Surrogate-model predictions

rhombohedral double perovskite Ba₂BiSbO₆(11-20)/orthorhombic LaYO₃(001) junction
functional: ML-estimated r2SCAN+rVV10
interfacial work of separation: 2.3 J/m^2